Estimates, from a fitted model

# ML-estimated formation enthalpy [eV/atom]; ML-estimated thermal conductivity [W/(m K)]
CoRuO3 [#148]: -1.2 7.2
Cs2TlBiCl6: -1.6 0.348
GaIr3: -0.22 13.4
SrPrO2: -3.1 23.4
La2HgI8: -1.4 0.382
Rb9Tb6CuBr29: -2.0 0.63
La6O12S3Sc4: -3.7 4.02
La3VSe5: -1.9 1.04
IrTl: 0.24 13.8
NaCl0.98Br0.02: -2.1 4.94
MgAg2: -0.15 190
Cs(CuTe)2: -0.53 6.1
V2Sb2As2O11: -1.8 1.87
H2MoO4: -1.5 2.44
Ti0.73V0.27Ag: -0.01 24.4
Al3Zn2: -0.05 85
K2CdCl4 [#62]: -1.9 0.99
Cd3As4O13: -1.5 5.2
Ho5Zn3: -0.34 9.9
Li2WBr6 [#225]: -1.1 1.18
NaSbClF3: -2.3 0.76
Cu0.9Zn0.1AsO5.5H4: -1.1 2.53
TiAgNO: -1.5 2.97
K3NaYbNb3F22: -3.4 1.11
RePCl4O4 [#88]: -1.4 1.80
FeBi: 0.14 7.4
Mg3In2: -0.13 48.8
K3Mg3Be3P5: -0.68 4.21
Sr3Pb2 [P-3m1]: -0.60 0.88
AgCO [#160]: -0.30 1.58
thallium(III) sulfide: -0.24 0.74
VGe5: -0.05 13.2